Surrogate-model predictions

crystal; symmetry; system; functional; result
InGaZnO4; P2/m; As on O's site next to La on Zn's site, an ordered alloy; ML-predicted HSE06; binding energy (positive if they attract) (Fermi level at the conduction band's bottom) 0.5 eV
β-Ga2O3; -; C_O-Cd_Ga complex; ML-estimated HSE06; neutral-state association energy 1.77 eV